Q: What does ML-DFT (r2SCAN) give for Ti2Pd2InAs (I-42d) (at 300 K)?
A: The wave-like tunneling share of κL in percent is 2.

Q: What does ML-r2SCAN+rVV10 give for Cs2KSe3 (P2_1/m) (at 300 K)?
A: The wave-like tunneling share of κL in percent is 24.

Q: What does ML-DFT (r2SCAN) give for Ca2Ag(GaO3)2 (C2/m) (at 300 K)?
A: The wave-like tunneling share of κL in percent is 9.

Task: estimate the ML-r2SCAN+U result for Dy2Co(SO4)2(MnO3)2 (C2/c) (at 300 K).
Answer: wave-like tunneling share of κL in percent 20

Task: estimate the ML-DFT (r2SCAN) result for Er2GeO5 (C2/c) (at 300 K).
Answer: wave-like tunneling share of κL in percent 14

Q: What does ML-r2SCAN+U give for SrCoPuO6 (P-31c) (at 300 K)?
A: The wave-like tunneling share of κL in percent is 5.

Task: estimate the ML-DFT (r2SCAN) result for K3Gd(BO3)2 (P2_1/c) (at 300 K).
Answer: wave-like tunneling share of κL in percent 45

Task: estimate the ML-DFT (r2SCAN) result for Sr3MoN4 (C2/c) (at 300 K).
Answer: wave-like tunneling share of κL in percent 20